Learned estimates of DFT results for known or invented materials (not calculations):

Q: What does ML-HSE06, of the electrons alone, at long wavelengths give for SrHfSiO5 [Ibam]?
A: The birefringence Δn is 0.05.

Task: estimate the ML-r2SCAN result for Sr4Cr2GaPd [C2/m, no. 12].
Answer: elastic stiffness constant C33 46 GPa

Task: estimate the ML-r2SCAN result for Ta6PdMg5 [Cmmm, no. 65].
Answer: spin-orbit-corrected cohesive energy E_coh 4.8 eV/atom

Q: What does ML-PBEsol give for Pd5V [Pmma, no. 51]?
A: The Young's modulus E is 178 GPa.

Q: What does ML-r2SCAN with HSE06's shift give for amorphous Hf85N8Sr7 oxide (remark: a learned potential made the glass; this method failed a lab check)?
A: The refractive index (633 nm) is 2.07.

Q: What does ML-r2SCAN+rVV10 give for LiCdS [R-3m, no. 166] (T = 300 K)?
A: The thermal-conductivity-weighted median phonon group velocity is 2.1 km s⁻¹.

Q: What does ML-r2SCAN give for Zn2GaAlO6 [P21/c]?
A: The B is 192 GPa.

Task: estimate the ML-r2SCAN and r2SCAN+rVV10 result for Hg5Cd5Se4S6 [P2, no. 3].
Answer: refr. index 2.8